Formula & Space group & Case & Method & Remark & Charge-state transition level (+1/0) referenced to the VBM [eV] \\
\hline
Lu$_{2}$WO$_{6}$ & P2$_{1}$2$_{1}$2$_{1}$ & C replacing O (CO) & ML-HSE06 & further charges may be stable & 3.3 \\
Sr$_{4}$GeP$_{4}$ & P4$_{2}$/nmc & Sr on the P site (SrP) & ML-HSE06 & further charges may be stable & 0.9 \\
beryllium orthosilicate (Be$_{2}$SiO$_{4}$) & Pmn2$_{1}$ & vacant O site (VO) & ML-HSE06 & further charges may be stable & 3.3 \\
SrY$_{2}$S$_{4}$ & Cmcm & H interstitial ($\mathrm{H_{i}}$) & ML-HSE06 & further charges may be stable & 2.2 \\